ordered Sr0.75Ca0.25NdTaNiO6 (Cm)
functional: ML-r²SCAN+U
shear modulus: 79 GPa